Machine-learning estimates, not calculations

| compound | system | theory | result |
|---|---|---|---|
| α-Al2O3 | Lu substituting for Al directly beside one N atom in place of a host O atom | ML-estimated HSE06 | fixed-charge binding energy (q = +3) 0.67 eV |
| sinoite (Si2N2O) | substitutional Y on the Si site next to the V_O defect | ML-predicted HSE06 | binding energy evaluated at mid-gap 1.2 eV |